ML-r²SCAN predicts that RhZn₂Mn (I-4m2, #119) has a bare plasma frequency ωpl of 4.86 eV.
ML-r²SCAN gives amorphous Sr41La35As24 oxide (remark: a learned potential made the glass) a zero-frequency dielectric constant of 15.8.